Rough figures, taken from calculations and perturbed at random

{"formula": "bulk 2H-WSe2", "case": "migration of the chlorine interstitial, 1- charge state", "xc": "approximate r²SCAN", "remark": "r2SCAN's barrier changed by -0.29 eV from the smaller supercell to the larger, so it may not be converged in the cell's size", "energy barrier for migration within the (0 0 1) plane [eV]": 1.8}
{"formula": "Cu", "sg": "Fm-3m", "case": "Si migration by the vacancy mechanism, fcc, on Cu's site, paired with a vacancy of Cu", "xc": "approximate r²SCAN", "migration barrier for 3D percolation [eV]": 0.85}
{"formula": "Y2O3", "sg": "Ia-3", "case": "Cu migration by the interstitial mechanism, bixbyite, charge +1", "xc": "approximate r²SCAN", "remark": "The test that the top is a first-order saddle didn't settle", "migration barrier for 3D percolation [eV]": 0.62}
{"formula": "zinc-blende ZnS", "case": "migration of the chlorine interstitial, 1- charge state", "xc": "approximate r²SCAN", "migration barrier for 3D percolation [eV]": 0.64}
{"formula": "rutile SnO2", "case": "migration of the hafnium interstitial, 4+ charge state", "xc": "approximate r²SCAN", "ΔE_m ([0 0 1] direction) [eV]": 1.29}
{"formula": "ZrSiO4", "sg": "I41/amd", "case": "N migration by the vacancy mechanism, zircon-type, on O's site, paired with a vacancy of O, charge +1", "xc": "approximate r²SCAN", "remark": "In r2SCAN a form with the empty site further from the guest, or the host further rearranged, lies up to 0.5 eV below the lowest compact form; The r2SCAN search in 96 sites also met a path whose top is at only about 1.8 eV", "ΔE_m ([1 0 0] direction) [eV]": 1.66}
{"formula": "MgO", "case": "vacancy-mediated gallium diffusion on the magnesium sublattice, 1- charge state", "xc": "approximate HSE", "migration barrier for 3D percolation [eV]": 2.48}
{"formula": "fluorite-type CaF2", "case": "migration of the helium interstitial, neutral charge state", "xc": "approximate r²SCAN", "migration barrier for 3D percolation [eV]": 1.5}
{"formula": "ZnO", "case": "vacancy-mediated nickel diffusion on the zinc sublattice, 2- charge state, unpaired electrons: 2", "xc": "approximate HSE", "energy barrier for migration within the (0 0 1) plane [eV]": 1.28}
{"formula": "4H-SiC", "case": "vacancy-mediated aluminum diffusion on the silicon sublattice, 1- charge state, unpaired electrons: 2", "xc": "approximate r²SCAN", "energy barrier for migration within the (0 0 1) plane [eV]": 4.88}
{"formula": "Ir", "case": "vacancy-mediated niobium diffusion on the iridium sublattice", "xc": "approximate r²SCAN", "migration barrier for 3D percolation [eV]": 2.48}
{"formula": "zircon-type HfSiO4", "case": "migration of the aluminum interstitial, 3+ charge state", "xc": "approximate HSE", "ΔE_m ([0 0 1] direction) [eV]": 0.41}